melt-quenched amorphous Fe0.75Ta0.15Cu0.1 by ML-r2SCAN (remark: a learned potential made the glass) => density 9.8 g/cm³
amorphous Hf64Nb27Al9 oxide by ML-r2SCAN+rVV10 (remark: a learned potential made the glass) => density 7.6 g/cm³
glassy AlSiZnOxNy (Al:Si:Zn = 60:24:16, O:N = 89:11) by ML-r2SCAN+rVV10 (remark: a learned potential made the glass) => density 3.3 g/cm³
amorphous Ge34Ga16Se30Te20 by ML-r2SCAN+rVV10 (remark: a learned potential made the glass) => density 5.1 g/cm³
glassy In0.55Si0.27Ge0.18O1.725 by ML-r2SCAN+rVV10 (remark: a learned potential made the glass) => density 5.2 g/cm³
glassy AlOxNy (O:N = 95:5) by ML-r2SCAN+rVV10 (remark: a learned potential made the glass) => density 3.2 g/cm³
glassy P0.22Te0.61Se0.17 by ML-r2SCAN+rVV10 (remark: a learned potential made the glass) => density 5.0 g/cm³
glassy In0.48Y0.28Ta0.15Hf0.09O1.695 by ML-r2SCAN+rVV10 (remark: a learned potential made the glass) => density 7.0 g/cm³
glassy Sn0.37Ga0.23In0.2W0.2O1.985 by ML-r2SCAN+rVV10 (remark: a learned potential made the glass) => density 6.4 g/cm³
melt-quenched amorphous Co0.68Ti0.13Hf0.1P0.09 by ML-r2SCAN (remark: a learned potential made the glass) => density 8.9 g/cm³
amorphous Te44Se42Ge14 by ML-r2SCAN+rVV10 (remark: a learned potential made the glass) => density 5.0 g/cm³
amorphous Ti71P29 oxide by ML-r2SCAN+rVV10 (remark: a learned potential made the glass) => density 3.4 g/cm³
glassy HfAlSiOxNy (Hf:Al:Si = 49:41:10, O:N = 74:26) by ML-r2SCAN+rVV10 (remark: a learned potential made the glass) => density 6.8 g/cm³
amorphous Y80La20 oxide by ML-r2SCAN+rVV10 (remark: a learned potential made the glass) => density 5.3 g/cm³
amorphous Zr55Ti29La16 oxide by ML-r2SCAN+rVV10 (remark: a learned potential made the glass) => density 5.2 g/cm³
glassy B0.62Y0.38O1.5 by ML-r2SCAN+rVV10 (remark: a learned potential made the glass) => density 3.6 g/cm³